## La(111) coating on Li-terminated LiAlO2(101) (γ-LiAlO2 type)
ML-r2SCAN+rVV10 results
remark: this method failed a lab check
ideal work of separation: 1.1 J/m2